Estimates, from a fitted model

# ML-estimated volume per atom [Å³ per atom]
La₂C is 27
Ag₇ClF₆ is 15.9
CeHg3(SeCl3)2 is 28
ReSn₃Br₅ is 30
Tm₃GaN is 19.9
Ag3BiAs2O8 is 14.0
Si₂H₁₄TeO₈N₄ is 9.3
K₂H₈CdC₄O₄Br₂ is 14.0
Ca₃Ga₂(SH)₁₂ is 16.6
Rb(RhAs)₂ is 22
Ho₀.₄₄Ca₀.₅₆SnO₃ (Pnma) is 12.6
C₆H₆BO is 9.9
ScVS₂O₈ is 12.8
Ba₄Cu₃₉BiAu is 14.9
Pr2Mo4O15 is 15.2
Y₃Sn₄ is 26